Calculated results with some random noise added

With approximate HSE06, we obtain for Cu<sub>i</sub> diffusion in hexagonal boron nitride (q = 0, unpaired electrons: 1) a migration barrier (within the (0 0 1) plane) of 0.2 eV.